ML estimates for real and hypothetical materials

When Ba7Sm3Sb3SeO21 in P4/nmm is calculated with ML-DFT (r2SCAN), the average electron effective mass is 0.94 mₑ.
We ran ML-r²SCAN+rVV10 with HSE06 band edges on rutile RuO2(100) on a rhombohedral Bi2Te2Se(0001) substrate (remark: this method failed a lab check) and found that its n-SBH is -0.01 eV.
We ran ML-r²SCAN+D4 on the As2Br5Cl3Ge5 (010) surface in Cc and found that its surface energy γ is 0.15 J m-2.
When Ba2Mn3Mo3O8S8 in C2/m is calculated with ML-r²SCAN+U, the compression modulus is 48.6 GPa.
We ran ML-DFT (r2SCAN) on CoGe2KO6 in Cm (temperature: 300) and found that its directionally averaged lattice thermal conductivity κl at 300 K for a monoisotopic composition (Peierls–Boltzmann equation, r2SCAN) is 10.3 W/(m K).
When Nb on Ti's site in Mg6TiO8 in Fm-3m is calculated with ML-DD-RSH-CAM (remark: further charges may be stable), the ε(+1/0) − Ev is 5.25 eV.
We ran ML-r²SCAN+rVV10 on the CuAu(101)/diamond-structured C(111) interface (remark: this method failed a lab check) and found that its work of separation is 1.08 J m-2.
When pyrochlore Gd2Sn2O7(110)/pyrite-type PtAs2(110) is calculated with ML-r²SCAN+rVV10 with HSE06 band edges (remark: 4f levels left out), the barrier height for holes going from Gd2Sn2O7 to PtAs2 is -2.49 eV.